Machine-learning estimates, not calculations

{"compound": "Au(100) (Fm-3m)/Ac2O3(0001) (P-3m1) interface", "method": "ML-estimated r2SCAN+rVV10", "remark": "this method failed a lab check: work of separation", "work of separation [J/m²]": 1.42}
{"compound": "P6/mmm TiB2(10-12) on P63mc CdSe(10-10)", "method": "ML-estimated r2SCAN+rVV10", "remark": "this method failed a lab check: work of separation", "work of separation [J/m²]": 1.81}